ML estimates for real and hypothetical materials (not calculations):

V4GeC2P (space group P-6m2, hexagonal) / ML-r2SCAN / unscreened plasma frequency 3.9 eV
Ba3Fe3Zn2 (space group Cmme, orthorhombic) / ML-PBEsol / shear modulus G 11 GPa
C7H10OS4Si (space group P2_1/c, monoclinic) / ML-r2SCAN+rVV10 / enthalpy of formation -0.2 eV per atom
Ca21Th8Mg3N24(001) slab (space group I4/mmm, tetragonal) / an ML model of the study of adsorption in HSE06+D4 (starting from r2SCAN's structures) / E_ads of CO (HSE06+D4) -1.7 eV
LiCo3 (space group P4/mmm), (112) surface / ML-r2SCAN / work function Φ 3.7 eV
LiCaP3O9 (space group P-1, triclinic) / ML-r2SCAN / total (electronic + ionic) dielectric constant 6.1
Ba(OH)I (space group Pnma), H vacancy / ML-HSE06 (remark: further charges may be stable) / (+/0) thermodynamic transition level above the valence band edge 0.8 eV
K3TiOF5 (space group Cm, monoclinic) / ML-HSE06 / estimated band-gap energy 6.2 eV
KRaSnTaO6 (space group F-43m, cubic) / an ML model of a calculation of effective masses (r2SCAN on HSE06's structure, without spin-orbit coupling) / average effective mass of holes 2.4 m_e
PtP2(100) [Pa-3] grown on BaSnO3(110) [Pm-3m], lattice match 3 / ML-r2SCAN+rVV10 with HSE06 band edges / valence-band edge of PtP2 above that of BaSnO3 2.4 eV
SrNd2HgO5 (space group I4/mcm), (112) surface / ML-r2SCAN / γ_surf 0.9 J/m²
Ba3Sr3Nb4P8O36(010) slab (space group P222, orthorhombic), from the bulk band edges / ML-HSE06 / ionization energy 8.3 eV
SrRh2Zn3(010) slab (space group Cmcm, orthorhombic) / ML-r2SCAN / γ_surf 1.1 J/m²
Ca2TeSe (space group Pmmn) / ML-r2SCAN / r2SCAN-calculated ε_inf 5.6
ML TiS3 contacted by PtTe2 / ML-r2SCAN+rVV10 with HSE06 band edges (remark: this method failed a lab check) / φ_Bn 0.3 eV
H23C22N4ClO8 (space group P2_1, monoclinic) / ML-HSE06 / estimated band-gap energy 3.1 eV